formula; symmetry; system; functional; remark; result
SrMgS2; No. 62; V(Sr) defect; ML-r²SCAN+rVV10 with HSE06 band edges; further charges may be stable; acceptor ionization energy (0/-1) 0.86 eV
YNp2Si2IrRh3; No. 225; (100)-oriented surface; ML-r2SCAN meta-GGA; -; surface energy γ 1.49 J m-2